These calculated values have been blurred a little, so none is exact.

The table lists the approximate r2SCAN with HSE06 band edges p-type barrier height for Sn4As3 on AlGaN2(0001) (remark: this method failed its lab check) as 3.19 eV.
Estimated p-type barrier height for ScB2 on diamond(110) (remark: this method failed its lab check) (approximate r2SCAN with HSE06 band edges): about 1.3 eV.
What does approximate r2SCAN+rVV10 with HSE06 band edges give for the p-type barrier height of a film of cubic TiN (100) on rhombohedral CaPdF6 (01-12) (remark: this method failed a lab check: a barrier's change between two metals on one substrate)? about 3.89 eV.
Note that the approximate r2SCAN with HSE06 band edges p-type barrier height for Sc3In on SiGe(110) (remark: this method failed its lab check) is about 0.69 eV.
For a Ga2AsSb channel with an a-AlLaO3 dielectric (remark: a learned potential made the glass; this method failed its lab check), the hole injection barrier expected from approximate r2SCAN with hybrid band edges is about 3.28 eV.
With exchange and correlation described by approximate r2SCAN+rVV10 with HSE06 band edges, the p-type barrier height for a film of orthorhombic LaRh (111) on orthorhombic RuGa2 (111) (remark: this method failed a lab check: a barrier's change between two metals on one substrate) is about -0.01 eV.
Property: p-type barrier height; system: the CdZnTe2 (001)/PtGa2 interface (remark: this method failed a lab check: a barrier's change between two contacts on one III–V crystal; this method failed a lab check: a barrier's change between two nitrides or other such compounds on Si or Ge); approximate r2SCAN with HSE06 band edges value: 1.5 eV.
Next is the a-HfO2/crystalline HfAlC2 interface, with 7 interfacial O atoms per nm² (remark: a learned potential made the glass; doubtful), where approximate r2SCAN with HSE06 band edges puts the p-type barrier height at 3.70 eV.
Q: What is the approximate r2SCAN with hybrid band edges hole injection barrier for amorphous Ta0.8Si0.2O2.06N0.23 on Si3Ge (remark: a learned potential made the glass; this method failed its lab check)? A: about 3.07 eV.
Applied to the a-Al2O3/Cu3Ti interface (remark: a learned potential made the glass; doubtful), approximate r2SCAN with HSE06 band edges gives the p-type barrier height as 4.63 eV.
In the case of the GaN (10-10)/Pt interface (remark: this method failed its lab check), the p-type barrier height from approximate r2SCAN with HSE06 band edges is about 1.47 eV.
Q: What is the approximate r2SCAN with HSE06 band edges p-type barrier height for the CdZnTe2 (001)/LaSi2 interface (remark: this method failed a lab check: a barrier's change between two contacts on one III–V crystal; this method failed a lab check: a barrier's change between two nitrides or other such compounds on Si or Ge)? A: 1.51 eV.
